orthorhombic Cs₂LiO₄P (Cmc2₁)
functional: ML-r2SCAN
estimated volumetric deformation potential of the energy gap: -6.14 eV